Machine-learning estimates, not calculations

1. CoSi2 (Fm-3m), Au on Si moving with a neighbouring V_Si, fluorite-type: ML-r2SCAN diffusion barrier 1.73 eV